* Zr2Pt2GaBi (I-42d), lead incorporated on the bismuth sublattice, under the most favorable growth conditions for the defect: ML-r2SCAN with HSE06 band edges (remark: further charges may be stable) formation energy ΔEf with the Fermi level at the center of the bandgap -0.05 eV
* (1 1 0)-oriented LaCuTe3 surface (Cmcm): ML-r2SCAN meta-GGA ΔE_CH3* (r2SCAN) 0.84 eV
* ZrO2 with an AlIr overlayer, with 2 O/nm² at the interface: ML-r2SCAN meta-GGA (remark: a learned potential made the glass; this method failed a lab check) EWF 4.28 eV
* (0001)-oriented SrYZnSbTe2 surface (R-3m): ML-r2SCAN meta-GGA E_vac − E_VBM 5.89 eV